Estimates for ideal, clean interfaces

ML-predicted r2SCAN+rVV10 gives R$\bar{3}$ Pd$_{20}$Te$_7$ (01$\bar{1}$2) with a Fm$\bar{3}$m aluminum (100) overlayer an interfacial work of separation of 3.01 J/m2. ML-predicted r2SCAN+rVV10 predicts that Fm$\bar{3}$m rubidium bromide (100) with a Cmc2$_1$ barium magnesium fluoride (010) overlayer has an interfacial work of separation of 0.33 J/m2. ML-predicted r2SCAN+rVV10 gives Immm Ti3B4(001) on Amm2 BaTiO3(010) (remark: this method failed a lab check: work of separation) an interfacial work of separation of 1.93 J/m2. ML-predicted r2SCAN+rVV10 gives Pnnm copper diselenide (001) with an Im$\bar{3}$m vanadium (100) overlayer an interfacial work of separation of 4.25 J/m2. ML-predicted r2SCAN+rVV10 predicts that P4$_1$2$_1$2 silica (100) with a Cmcm scandium monogermanide (010) overlayer (remark: this method failed a lab check: work of separation) has an interfacial work of separation of 2.36 J/m2. ML-predicted r2SCAN+rVV10 predicts that P4$_2$/mnm magnesium fluoride (110) with an Im$\bar{3}$m tungsten (100) overlayer (remark: this method failed a lab check: work of separation) has an interfacial work of separation of 1.14 J/m2. ML-predicted r2SCAN+rVV10 gives Pm$\bar{3}$m YPt$_3$ (100) with an I4/mmm tungsten disilicide (101) overlayer an interfacial work of separation of 4.47 J/m2. ML-predicted r2SCAN+rVV10 gives Cu3Au(111) on TaB(111) (CrB structure) (remark: this method has passed no lab check, and failed one on pairs that react) an interfacial work of separation of 3.42 J/m2. ML-predicted r2SCAN+rVV10 predicts that Fd$\bar{3}$m germanium (100) with a C2/m CuAl (001) overlayer (remark: this method failed a lab check: work of separation) has an interfacial work of separation of 2.49 J/m2. ML-predicted r2SCAN+rVV10 predicts that I$\bar{4}$2m Cu$_2$CdGeTe$_4$ (001) with a Fm$\bar{3}$m terbium arsenide (100) overlayer (remark: this method failed a lab check: work of separation) has an interfacial work of separation of 0.67 J/m2. ML-predicted r2SCAN+rVV10 gives F$\bar{4}$3m aluminum antimonide (110) with a Pm$\bar{3}$m tetrairon nitride (110) overlayer (remark: this method failed a lab check: work of separation) an interfacial work of separation of 1.8 J/m2. ML-predicted r2SCAN+rVV10 gives F$\bar{4}$3m cadmium telluride (111)B with a Pm$\bar{3}$m ScPd$_3$ (111) overlayer (remark: this method failed a lab check: work of separation) an interfacial work of separation of 1.58 J/m2. ML-predicted r2SCAN+rVV10 predicts that I4/mcm dinickel boride (211) with an Imm2 copper germanium telluride (010) overlayer has an interfacial work of separation of 1.77 J/m2. ML-predicted r2SCAN+rVV10 predicts that P6/mmm hafnium diboride (0001) with an Im$\bar{3}$m tantalum (100) overlayer has an interfacial work of separation of 6.32 J/m2. ML-predicted r2SCAN+rVV10 predicts that Pnma chrome carbide (001) with a P6/mmm YCo$_5$ (11$\bar{2}$1) overlayer has an interfacial work of separation of 4.1 J/m2. ML-predicted r2SCAN+rVV10 gives Im-3m Ta(110) on F-43m InP(100) (remark: this method failed a lab check: work of separation) an interfacial work of separation of 3.33 J/m2.